Q: What does ML-r2SCAN+rVV10 with HSE06 band edges give for single-layer antimonene/Bi (0001) (remark: this method failed a lab check)?
A: The electron barrier is 0.56 eV.

Q: What does ML-DFT-HSE06 give for an I vacancy in SrCa2(CO3)2I2 (Cmcm, #63) (remark: further charges may be stable)?
A: The transition level above valence band (+1/0) is 3.89 eV.

Task: estimate the ML-r2SCAN+rVV10 result for a P21/m HfS3 (001)/R-3m MoB2 (01-12) junction (remark: this method failed a lab check).
Answer: work of separation 1.61 J/m²

Task: estimate the ML model of the study of a defect (r2SCAN, against HSE06's band edges) result for H at an interstitial site in magnesium tungstate (MgWO4) (C2/m, #12) (remark: further charges may be stable).
Answer: defect's formation energy in mid-gap, under the growth that favours it 0.56 eV

Task: estimate the ML-DFT-r2SCAN result for a-Y-W-La-Zr-O-N (cation ratio Y:W:La:Zr = 44:32:21:3, N/(N+O) = 0.2) (remark: a learned potential made the glass).
Answer: static dielectric constant 19.4

Q: What does ML-DFT-HSE06 give for a-SiTaOx (Si:Ta = 82:18) (remark: a learned potential made the glass)?
A: The estimated gap with tail states is 5.56 eV.

Q: What does ML-RPBE give for a (10-2) slab of Co5S4 (P21/c, #14)?
A: The adsorption energy of N by RPBE is 1.10 eV.

Q: What does ML-DFT-HSE06 give for KBaAlMoO6 (F-43m, #216)?
A: The estimated band gap is 3.10 eV.